However they are worded, all statements below give machine-learned estimates of the named method's results, not calculations or measurements. Some random noise has been added.

The ML-estimated DFT (r2SCAN) value of the relaxed separation work (lower of the values for leaving the impurity on the film or on the substrate) for Os(0001) on Pt-terminated PtCoO2(0001) with P at a dose of 8.3e14 cm^-2 between them (remark: not checked against measurements) is about 3.3 J/m2.
With exchange and correlation described by ML-estimated hybrid DFT (HSE06), the binding energy (positive if they attract) (between neutral defects) for a Sb atom occupying a Se lattice site complexed with an interstitial O atom in 2H-WSe2 is about -0.1 eV.
What does ML-estimated hybrid DFT (HSE06) give for the E_bind (neutral defects, > 0 is attractive) of the arsenic-titanium pair (As_O–Ti_i) in bixbyite indium sesquioxide? about 2.08 eV.
Modelling the vacancy-dopant cluster P4V in diamond-cubic Ge (Fd-3m, No. 227) with one Co atom in an interstitial position attached with ML-estimated hybrid DFT (HSE06), one finds that the trapping energy (energy released when the neutral cluster binds one more neutral interstitial) is 3.9 eV.
With ML-estimated DFT (r2SCAN), the interfacial dopant segregation energy for interstitial Sc at the buried interface of RhGe-covered Si(100) (remark: an idealized interface) is about -2.85 eV.
The relaxed work of separation obtained with ML-estimated r²SCAN+rVV10 for In(101) on MoB2(10-14) with F at 0.60 monolayer coverage where the two meet (remark: this method has passed no lab check, and failed one on pairs that react) is 1.30 J/m2.
For the Ta interstitial at an interface site in the La/SiGe(110) stack (remark: an idealized interface), we find the ML-estimated DFT (r2SCAN) segregation energy to be -2.4 eV.
Note that the ML-estimated DFT (r2SCAN) relaxed work of separation (cost per unit area of detaching the film, with the impurity on the more favourable face) for an overlayer of Ag(111) on Ti5Si3(10-10) with H at 0.65 monolayer coverage at the buried interface (remark: not checked against measurements) is 1.3 J/m2.
